We used a machine-learned model to estimate what the named method would give for every value below; these are not calculations or measurements. Some random noise has been added.

This section concerns a defect pair of chlorine in an interstitial position and silver on the zinc site (Cl_{i}–Ag_{Zn}) in zinc selenide (ZnSe), whose E_bind (neutral pair from neutral constituents, energy released on pairing) in ML-estimated HSE06 hybrid DFT is 1.1 eV.
The value we adopt for the ML-estimated HSE06 hybrid DFT binding energy (positive if they attract) (between neutral defects) of a ruthenium–oxygen defect pair (Ruᵢ–O_Se) in 2H-WSe₂ is 0.3 eV.
According to ML-estimated HSE06 hybrid DFT, the binding energy for neutral pair from neutral constituents (positive means attraction) for a vacancy of O next to Be on Sn's site in alpha-SnO (P4/nmm) equals 1.4 eV.
The predicted binding energy of the complex (neutral defects, energy released on pairing) for Bi on O's site next to Br on O's site in monoclinic HfO2 (P21/c), using ML-estimated HSE06 hybrid DFT, is 2.9 eV.
We report the ML-estimated HSE06 hybrid DFT E_bind (positive = bound) for neutral defects for the Br_S–C_W center in tungstenite (WS2) (P63/mmc, hexagonal) as about 2.1 eV.
In this work, the binding energy (neutral pair from neutral constituents, positive means attraction) for the tellurium–strontium complex (Te_{C}–Sr_{Si}) in 4H-carborundum at the ML-estimated HSE06 hybrid DFT level is about 3.1 eV.
We report the ML-estimated HSE06 hybrid DFT association energy (neutral defects, energy released on pairing) for the Cᵢ–Cᵢ complex in zinc-blende ZnSe (#216) as 3.7 eV.
The ML-estimated HSE06 hybrid DFT number for the pairing energy (> 0 is attractive) for neutral defects of Mn on B's site next to interstitial B in cubic BAs (F-43m) is 1.63 eV.
The Eb (isolated defects minus complex) for neutral defects for the complex formed by Li in an interstitial position and Nb in an interstitial position (Li_i–Nb_i) in cubic scandium sesquioxide, according to ML-estimated HSE06 hybrid DFT, is 0.51 eV.
The value we adopt for the ML-estimated HSE06 hybrid DFT binding energy of the complex (energy released on pairing) for neutral pair from neutral constituents of the complex formed by Be at the In position and an interstitial Cr atom (Be<sub>In</sub>–Cr<sub>i</sub>) in zinc-blende InP (No. 216) is 1.8 eV.
When interstitial Sc next to interstitial vanadium in 4H-SiC (P63mc) is treated with ML-estimated HSE06 hybrid DFT, the association energy for neutral defects (energy released on pairing) is 1.9 eV.
The ML-estimated HSE06 hybrid DFT value of the binding energy (positive if they attract) (between neutral defects) for Cr on Ge's site next to interstitial vanadium in alpha-quartz GeO2 (P3121) is 4.9 eV.
The table lists the ML-estimated HSE06 hybrid DFT E_bind for neutral pair from neutral constituents (energy released on pairing) for H on O's site next to interstitial Mo in wurtzite ZnO (P63mc) as about 1.96 eV.
The ML-estimated HSE06 hybrid DFT result for the pair binding energy for neutral pair from neutral constituents (energy released on pairing) of the S_{i}-Sb_{S} associate in 2H-tungsten disulphide (P6_3/mmc) is 0.1 eV.
ML-estimated HSE06 hybrid DFT puts the pairing energy (energy cost of separating the pair) for neutral pair from neutral constituents for a complex of an interstitial Zr atom and an interstitial Hf atom (Zrᵢ–Hfᵢ) in 2H-WSe₂ (P6₃/mmc, No. 194) at about 0.8 eV.
For a complex of the tungsten vacancy and interstitial gold (V_W–Au_i) in 2H-tungsten(IV) sulfide (P6_3/mmc), the ML-estimated HSE06 hybrid DFT binding energy (positive if they attract) (between neutral defects) is 2.18 eV.
The Eb (energy released on pairing) for neutral defects that ML-estimated HSE06 hybrid DFT assigns to a Cd-for-Si substitution adjacent to the Sc interstitial (Cd_Si–Scᵢ) in zircon-type HfSiO₄ is 8.6 eV.
